Machine-learning estimates, not calculations

Y_Al–Li_Al in alpha-Al2O3 [#167] was studied in ML-predicted hybrid DFT (HSE06) (remark: shallow levels aren't counted), where its (0/−) acceptor level above the valence band equals 1.4 eV.

Within estimated hybrid DFT (HSE06), Al on Hf's site next to interstitial N in monoclinic HfO2 [P21/c] (remark: shallow levels aren't counted) is found to have a (2−/4−) transition level above the valence band of 4 eV.

O_i–Mg_Zr in monoclinic ZrO2 [#14] was studied in estimated hybrid DFT (HSE06) (remark: shallow levels aren't counted), where its (2−/4−) transition level above the valence band equals 2.93 eV.

N_Si–Bi_C in 4H-SiC was studied in ML-predicted hybrid DFT (HSE06) (remark: shallow levels aren't counted), where its (2+/+) double donor level above the valence band equals 1.25 eV.

Be_C–Be_C in cubic diamond (C) was studied in surrogate hybrid DFT (HSE06) (remark: shallow levels aren't counted), where its (2−/3−) triple acceptor level above the valence band equals 4.95 eV.

C_i–Ba_Si in zircon-type HfSiO4 was studied in ML-predicted hybrid DFT (HSE06) (remark: shallow levels aren't counted), where its (4+/3+) transition level above the valence band equals 0.62 eV.

N_i–Cu_i in Si was studied in estimated hybrid DFT (HSE06) (remark: shallow levels aren't counted), where its (2+/+) double donor level above the valence band equals 0.01 eV.

Fe_i–As_O in InGaZnO4 [#10] (ordered alloy structure) was studied in ML-predicted hybrid DFT (HSE06) (remark: shallow levels aren't counted), where its (7+/5+) transition level above the valence band equals 0.28 eV.

Within estimated hybrid DFT (HSE06), vanadium at an interstitial site neighboring a Ti substitutional on Al in rhombohedral LaAlO3 (remark: shallow levels aren't counted) is found to have a (+/0) donor level above the valence band of 4.2 eV.

Br_N–As_Si in β-Si3N4 was studied in ML-estimated hybrid DFT (HSE06) (remark: shallow levels aren't counted), where its (3−/4−) transition level above the valence band equals 5.67 eV.

Within surrogate hybrid DFT (HSE06), Ta_Hf–Ta_Hf in ordered Hf0.5Zr0.5O2 [#7] (ordered alloy structure) (remark: shallow levels aren't counted) is found to have a (0/−) acceptor level above the valence band of 5.02 eV.

Na on Al's site next to interstitial C in wurtzite AlN [P63mc] was studied in ML-hybrid DFT (HSE06) (remark: shallow levels aren't counted), where its (2+/0) transition level above the valence band equals 1.45 eV.

Within surrogate hybrid DFT (HSE06), Si_In–O_In in bixbyite In2O3 [#206] (remark: shallow levels aren't counted) is found to have a (2+/+) double donor level above the valence band of 1.92 eV.

F_i–Be_B in h-BN was studied in estimated hybrid DFT (HSE06) (remark: shallow levels aren't counted), where its (0/2−) transition level above the valence band equals 2.7 eV.

Within estimated hybrid DFT (HSE06), Hf_Ga–C_Ga in GaN (remark: shallow levels aren't counted) is found to have a (+/0) donor level above the valence band of 3.02 eV.

Within ML-predicted hybrid DFT (HSE06), Te on Zn's site next to interstitial Cu in ZnTe [F-43m] (remark: shallow levels aren't counted) is found to have a (+/0) donor level above the valence band of 1.15 eV.

Mo on Ga's site next to S on O's site in β-Ga2O3 [C2/m] was studied in estimated hybrid DFT (HSE06) (remark: shallow levels aren't counted), where its (6+/5+) transition level above the valence band equals 0.48 eV.

Na_Si–Ge_Si in ZrSiO4 [#141] was studied in ML-hybrid DFT (HSE06) (remark: shallow levels aren't counted), where its (+/0) donor level above the valence band equals 1.16 eV.

Within estimated hybrid DFT (HSE06), Ca_i–Si_Ca in fluorite CaF2 (remark: shallow levels aren't counted) is found to have a (−/2−) double acceptor level above the valence band of 8.69 eV.

Cr_i–In_Ge in Ge was studied in ML-predicted hybrid DFT (HSE06) (remark: shallow levels aren't counted), where its (+/0) donor level above the valence band equals 0.41 eV.

Within ML-hybrid DFT (HSE06), Ag on Ce's site next to interstitial H in ceria (CeO2) [Fm-3m] (remark: shallow levels aren't counted) is found to have a (2+/+) double donor level above the valence band of 0.36 eV.

Within ML-hybrid DFT (HSE06), Ni_i–As_O in argutite (GeO2) (remark: shallow levels aren't counted) is found to have a (3+/2+) triple donor level above the valence band of 0.9 eV.

Within estimated hybrid DFT (HSE06), F_i–Cu_i in alpha-quartz SiO2 [#154] (remark: shallow levels aren't counted) is found to have a (+/0) donor level above the valence band of 2.53 eV.

Within ML-predicted hybrid DFT (HSE06), Zn_i–I_O in ZnO (remark: shallow levels aren't counted) is found to have a (2+/+) double donor level above the valence band of 2.39 eV.

C_i–V_W in 2H-WSe2 was studied in ML-estimated hybrid DFT (HSE06) (remark: shallow levels aren't counted), where its (0/−) acceptor level above the valence band equals 0.77 eV.